Estimated by a model fitted to DFT

Calculations on a complex of Zr substituting for Hf and Cu on the Hf sublattice at nearest-neighbour separation in baddeleyite-type HfO2 with estimated HSE06 yield a fixed-charge binding energy for Cu_Hf(+1) + Zr_Hf(0) → Cu_Hf–Zr_Hf(+1) of 0.04 eV.
Calculations on substitutional Bi on the C site and the Be_Si substitutional defect side by side in 4H-SiC with ML-estimated HSE06 yield a binding energy (positive if they attract) (Be_Si(0) + Bi_C(+2) → Be_Si–Bi_C(+2)) of 3.04 eV.